Be3Ge7As2Se9S5 (I-4m2, no. 119) was studied in ML-r2SCAN+rVV10, where its me* equals 0.35 m_0.
Within ML-r2SCAN+rVV10, the Ir(111)/Mo2C(101) (ζ-Fe2N structure) interface (remark: this method failed a lab check) is found to have an interfacial work of separation of 4.45 J m-2.
Within ML-r²SCAN, Y3B2C2 (Cc, no. 9) is found to have a mean linear CTE at 300 K of 7.1 ppm/°C.
Within ML-r²SCAN, AgCNO (Cmcm) is found to have an average LTC at 300 K excluding isotope scattering, from r2SCAN Boltzmann transport calculations of 1.44 W/(m K).
Within ML-r2SCAN+rVV10, CaBi2S4 (Cmcm, no. 63) is found to have a mh* of 0.64 m_0.
Al4Rh2O9 (P-3c1, no. 165) was studied in ML-r²SCAN, where its heat of formation equals -2.46 eV atom⁻¹.
Within ML-r²SCAN, CaCoNbGe2 (I-4m2, no. 119) is found to have an unscreened plasma frequency of 2.14 eV.
Within ML-r²SCAN, LuAgTe2 (P3m1, no. 156) is found to have a heat of formation of -0.98 eV atom⁻¹.
Within ML-r²SCAN, Ga2AgZn9 (P4/mmm, no. 123) is found to have an unscreened plasma frequency of 8.95 eV.
The (103) surface of Y5Sc6Ga4Pt4 (Imma) was studied in ML-r²SCAN, where its E_vac − EF equals 3.33 eV.
GaLaO3 (R-3c) (temperature: 300) was studied in ML-r²SCAN, where its average LTC at 300 K excluding isotope scattering, from r2SCAN Boltzmann transport calculations equals 3.5 W/(m K).
amorphous Se36Te24Si20Zn20 was studied in ML-r2SCAN+rVV10 (remark: a learned potential made the glass), where its elastic modulus equals 22.5 GPa.
Within ML-HSE06, a Sr substitutional on Ag (SrAg) in AgNO3 (R3c, no. 161) (remark: further charges may be stable) is found to have a (0/-) acceptor level above the valence band of 3.28 eV.
Within ML-r²SCAN, Ge2FeIr2AgAl2 (P-4m2, no. 115) is found to have an estimated energy gap of 0.00 eV.
Within ML-r2SCAN+U, BeFeF5 (Pnma, no. 62) (remark: without LO-TO splitting) is found to have a highest-frequency Γ mode without LO–TO splitting of 920 cm⁻¹.
Mg2Be4SeS5 (P1, no. 1) was studied in ML-HSE06 with spin-orbit coupling where it matters, averaged at 300 K, over all directions, where its average hole effective mass (HSE06) equals 0.97 m_0.
Within ML-r²SCAN, a Cr3Pt gate electrode on a-ZrO2 (remark: a learned potential made the glass; this method failed a lab check) is found to have an EWF of 4.26 eV.
Within ML-r²SCAN, FeInPdS4 (Imma) is found to have a heat of formation of -0.52 eV atom⁻¹.
TlCd2AuS4 (I4/m) was studied in ML-HSE06+D3, where its heat of formation equals -0.37 eV atom⁻¹.
Cd on Ga's site in GaTaO4 (Pnc2) was studied in an ML model of the study of a defect (r2SCAN, against HSE06's band edges, with one trapped carrier's self-interaction removed) (remark: further charges may be stable), where its E_f(defect) at EF = (EV + EC)/2 for the most favorable chemical potentials equals 1.05 eV.
Within ML-r2SCAN+D4, Ca4AsS2Cl (I4/mmm, no. 139) is found to have a B0 of 52 GPa.
Within ML-PBEsol+U, Ca9Cr2Pt2Rh2O20 (C2/c, no. 15) is found to have an electronic dielectric constant of 8.1.
The V–Zr exchange defect in Zr3V3C (Fd-3m, no. 227) (charge: 0) was studied in ML-r²SCAN, where its close anti-site pair energy equals 1.24 eV.
The Zn–Pt exchange defect in Pt5ZnSe (P4/mmm, no. 123) (charge: 0) was studied in ML-r²SCAN, where its close anti-site pair energy equals 1.35 eV.